Rough figures, taken from calculations and perturbed at random

4H-silicon carbide, defect pair of a phosphorus substitutional on carbon and a titanium substitutional on silicon (P_C–Ti_Si); approximate HSE06 hybrid DFT; pairing energy for P_C⁺ + Ti_Si⁰ -> (P_C–Ti_Si)⁺ (positive means attraction): 0.59 eV
β-gallium oxide [C2/m], defect pair of a zinc substitutional on gallium and a zinc substitutional on gallium (Zn_Ga–Zn_Ga); approximate HSE06 hybrid DFT; pairing energy for Zn_Ga⁰ + Zn_Ga⁰ -> (Zn_Ga–Zn_Ga)⁰ (positive means attraction): 0.42 eV
monoclinic zirconia [P2₁/c], defect pair of a fluorine substitutional on oxygen and a fluorine substitutional on oxygen (F_O–F_O); approximate HSE06 hybrid DFT; pairing energy for F_O⁰ + F_O⁰ -> (F_O–F_O)⁰ (positive means attraction): 0.01 eV
monoclinic hafnium oxide, defect pair of a barium substitutional on hafnium and a tungsten substitutional on hafnium (Ba_Hf–W_Hf); approximate HSE06 hybrid DFT; pairing energy for Ba_Hf²⁻ + W_Hf⁰ -> (Ba_Hf–W_Hf)²⁻ (positive means attraction): -0.19 eV
wurtzite aluminum nitride [P6₃mc], defect pair of a carbon substitutional on nitrogen and a hafnium substitutional on aluminum (C_N–Hf_Al); approximate HSE06 hybrid DFT; pairing energy for C_N⁻ + Hf_Al⁰ -> (C_N–Hf_Al)⁻ (positive means attraction): 0.42 eV
wurtzite gallium nitride, defect pair of an indium substitutional on gallium and a native nitrogen interstitial (In_Ga–Nᵢ); approximate HSE06 hybrid DFT; pairing energy for In_Ga⁰ + Nᵢ²⁺ -> (In_Ga–Nᵢ)²⁺ (positive means attraction): -0.46 eV
alpha-quartz silica, defect pair of a sulfur substitutional on oxygen and a zirconium substitutional on silicon (S_O–Zr_Si); approximate HSE06 hybrid DFT; pairing energy for neutral pair from neutral constituents (positive means attraction): -0.11 eV
θ-Al2O3 [C2/m], Hf on Al's site next to a vacancy of O; approximate HSE06 hybrid DFT; pairing energy for Hf_Al⁰ + V_O⁰ -> (Hf_Al–V_O)⁰ (positive means attraction): 1.72 eV